Surrogate-model predictions

Q: What does ML-r²SCAN+rVV10 give for orthorhombic Ti₆Ge₅(011) deposited on orthorhombic LaScO₃(111) (remark: this method failed a lab check: work of separation)?
A: The interfacial work of separation is 1.99 J/m2.